Machine-learning estimates, not calculations

| Crystal | Space group | Case | Method | Result |
|---|---|---|---|---|
| La2O3 | - | vacancy-mediated Ta_La (V_La partner) carrying total charge -1, hexagonal | ML-estimated r2SCAN | migration enthalpy 2.16 eV |
| HfO2 | Pca21 | Be_Hf with a neighbouring V_Hf [-6], polar orthorhombic | ML-predicted HSE06 | diffusion barrier 1.96 eV |
| GeO2 | P3121 | molybdenum migration by the interstitial mechanism, α-quartz, charge 0 | ML-estimated HSE06 | hopping barrier for long-range diffusion 1.29 eV |
| ZrO2 | P42/nmc | migration of interstitial As, tetragonal, charge +5 | surrogate HSE06 | energy barrier for diffusion (excluding formation) 2.65 eV |
| Ge | Fd-3m | Se_Ge-V_Ge pair in the -2 charge state, diamond-cubic | estimated r2SCAN | migration barrier 1.35 eV |
| GaN | P63mc | Cl_int in charge state +3, wurtzite | ML-r2SCAN | long-range migration barrier 1.54 eV |
| SiC | P63mc | In migration by the interstitial mechanism, 4H, charge 0 | ML-r2SCAN | migration barrier 1.89 eV |
| LiTaO3 | R3c | S on O moving with a neighbouring V_O in the 0 charge state, rhombohedral | ML-predicted HSE06 | migration energy 3.5 eV |
| HfZrO4 | Pc | mobile interstitial Ta, q = +1, ordered ferroelectric | ML-r2SCAN | migration barrier 2.1 eV |
| Sc2O3 | Ia-3 | vanadium migration by the interstitial mechanism, bixbyite, charge 0 | ML-HSE06 | migration barrier 1.82 eV |
| β-Ga2O3 | - | diffusing He interstitials in the 0 charge state | surrogate HSE06 | hopping barrier for long-range diffusion 0.53 eV |
| BAs | - | B-site Be with an adjacent B vacancy in charge state -2, zinc-blende | estimated r2SCAN | migration barrier 3.27 eV |